Predictions of a model fitted to DFT for real and hypothetical materials (not calculations).

## Mg3CdSe4 (space group Aea2), Al on Mg's site
ML-r²SCAN+rVV10 with HSE06 band edges results
remark: further charges may be stable
transition level above valence band (+1/0): 2.96 eV

## AgZnScTe3 (space group I-42d)
ML-r2SCAN meta-GGA results
electronic permittivity by r2SCAN: 8.1

## SrAlZnCu₂Cl₇F₂ (space group I4mm)
ML-r2SCAN meta-GGA results
mean electron mass: 0.49 m_e

## amorphous Hf79Al21 oxynitride with 14% N
ML-r²SCAN+rVV10 results
remark: a learned potential made the glass
formation energy: -3.34 eV/atom

## Im-3m Cr(111) on Cm B4C(010)
ML-r²SCAN+rVV10 with HSE06 band edges results
remark: this method failed a lab check
electron barrier: 2.15 eV

## Sr₃SiAs₄ (space group I4̄m2)
ML-HSE06 with spin-orbit coupling where it matters, averaged at 300 K, over all directions results
mean hole mass in HSE06: 0.62 mₑ

## amorphous La63Ba37 oxide
ML-r²SCAN with HSE06's shift results
remark: a learned potential made the glass; this method failed a lab check
estimated Tauc gap: 4.35 eV

## Au5BO4 (space group P-1)
ML-r2SCAN meta-GGA results
bulk modulus: 58 GPa

## GaAsO₄(0001) (P3₁21) on a RbTmS₂(0001) (R3̄m) substrate
ML-r²SCAN+rVV10 with HSE06 band edges results
remark: 4f levels left out
valence offset (film less substrate): -3.94 eV

## Cs₂NaNbOF₅ (space group I4mm)
ML-r2SCAN meta-GGA results
remark: without LO-TO splitting
top optical phonon: 734 cm-1

## Pd(110)/single-layer PbI₂ contact
ML-r²SCAN+rVV10 results
unrelaxed work of separation: 1.54 J/m²

## ReBeC (space group P6₃/mmc)
ML-r2SCAN meta-GGA results
phonon-limited resistivity at 300 K: 17.7 μΩ cm

## glassy Sn₀.₅₁In₀.₂₃Ge₀.₁₈Zn₀.₀₈O₁.₈₀₅
ML-r2SCAN meta-GGA results
remark: a learned potential made the glass
static dielectric constant: 14.0

## Sc₂MgO (space group R3̄m)
ML-r2SCAN meta-GGA results
energy of formation: -1.55 eV/atom

## glassy phosphorus lanthanum oxynitride (La/(P+La) = 0.26, N/(N+O) = 0.26)
ML-r2SCAN meta-GGA results
remark: a learned potential made the glass
formation energy: -2.44 eV/atom

## Lu₂ZrO₅ (space group I4̄m2)
ML-r2SCAN meta-GGA results
hole mass: 2.17 m_e

## glassy Sb₀.₁₃Te₀.₁₂Se₀.₇₅
an ML model of a learned potential results
density: 4.76 g/cm³

## glassy Si₀.₆₁Al₀.₃₂Zr₀.₀₇O₁.₈₄
ML-r2SCAN meta-GGA results
remark: a learned potential made the glass
static dielectric constant: 5.44

## Ba₃Pb₄Zr₂O₇S₄ (space group I4/mmm), neutral oxygen vacancy defect, at the O-rich extreme
ML-r²SCAN+U results
defect formation energy: 5.46 eV

## Sr₃Ge₄Si₂(0 1 0) surface (space group C2/m)
ML-r2SCAN meta-GGA results
work function: 3.52 eV

## crystalline Ta₃ZrC₄/a-ZrO₂ interface, with 7 O/nm² at the interface
ML-r2SCAN meta-GGA results
remark: a learned potential made the glass
unrelaxed work of separation: 2.82 J/m²

## SbTeP₂Au₂ (space group Pnma)
ML-r2SCAN meta-GGA results
static permittivity: 22.4

## RaSi₆ON₈ (space group Imm2), antisite nitrogen on the silicon sublattice, at the chemical potential limit most favorable to the defect
ML-r²SCAN with HSE06 band edges results
remark: further charges may be stable
formation energy with Fermi level in mid gap: 7.76 eV

## Eu₅Nb₂ (space group C2/c)
ML-r²SCAN+rVV10 results
estimated band gap: 0.00 eV